Estimated by a model fitted to DFT

estimated r²SCAN+rVV10 run on P4132 Ta3Al2C(100) on R-3c AlF3(01-12) (remark: this method failed a lab check: work of separation) finished: work of separation = 1.1 J/m²
estimated r²SCAN+rVV10 run on Bi₂OS₂(001) [P4/nmm]/ZnAs₂(100) [P2₁/c] interface finished: work of separation = 0.4 J/m²
estimated r²SCAN+rVV10 run on Pm-3m LaCd(110) on I-42d CuGaS2(101) (remark: this method failed a lab check: work of separation) finished: work of separation = 1.8 J/m²
estimated r²SCAN+rVV10 run on TaP(101) [I4₁md]/NaI(100) [Fm-3m] interface (remark: this method failed a lab check: work of separation) finished: work of separation = 0.4 J/m²
estimated r²SCAN+rVV10 run on BaHBr(001) [P4/nmm]/AgCu₂PS₄(110) [Pmn2₁] interface finished: work of separation = 0.2 J/m²
estimated r²SCAN+rVV10 run on Pt₃Ge₂(100) [Pnma]/PtTe(0001) [R-3m] interface finished: work of separation = 1.6 J/m²
estimated r²SCAN+rVV10 run on Zr₅Si₃(0001) [P6₃/mcm]/InP(111)B [F-43m] interface (remark: this method failed a lab check: work of separation) finished: work of separation = 3 J/m²
estimated r²SCAN+rVV10 run on VH₂(111) [Fm-3m]/C(0001) [P6₃/mmc] interface finished: work of separation = 0.5 J/m²